Machine-learning estimates for known or invented materials (not calculations)

[ML-r2SCAN with HSE06 band edges] Ni3Sb on AlN(10-10) (remark: this method failed a lab check): E_c − E_F at the interface = 3.0 eV
[ML-r2SCAN with HSE06 band edges] La deposited on GaN(000-1) (remark: this method failed a lab check): E_c − E_F at the interface = 0.7 eV
[ML-r2SCAN with HSE06 band edges] PtSn4 deposited on AlGaN2(10-10) (remark: this method failed a lab check): E_c − E_F at the interface = 1.9 eV
[ML-r2SCAN with HSE06 band edges] ScNiGa2 deposited on InGaP2(110) (remark: this method failed a lab check): E_c − E_F at the interface = 0.7 eV